Estimates, from a fitted model

# ML-estimated melting point [K]; ML-estimated bulk modulus B [gigapascals]; ML-estimated enthalpy of formation from the elements [eV/atom]; ML-estimated total thermal conductivity [W/(m K)]; ML-estimated mean atomic volume [Å³]
Au$_{3}$Hf$_{5}$ is 2100 147 -0.46 20.5 19.91
Cs2RuCl6 is 750 11.8 -1.54 0.73 29.6
AsAgSe3 is 660 27.0 -0.10 0.59 23.8
IrSnGd is 2000 123 -0.85 8.9 21.2
CaPd is 1300 62 -0.66 123 21.8
Ba6Pb3O11F2 is 1700 84 -2.39 1.26 17.70
PtCd is 1500 154 -0.38 156 16.60
Ni$_{3}$O is 1400 184 -0.45 24.2 10.09
tellurium(II) bromide (TeBr$_{2}$) is 490 13.2 -0.32 0.97 33.8
LaSO$_{3}$ is 1500 93 -2.72 2.91 14.12
CdCs$_{2}$F$_{4}$ is 990 35.2 -2.77 1.24 20.9
Pd$_{2}$Yb is 1700 133 -0.84 20.4 17.73
TlS3 is 640 17.9 -0.16 0.91 25.1
CuSiPd is 1200 154 -0.39 30.9 13.21
YTl$_{3}$Br$_{6}$ is 760 15.8 -1.40 0.364 34.5
SnZn$_{2}$ is 600 57 -0.01 51 20.9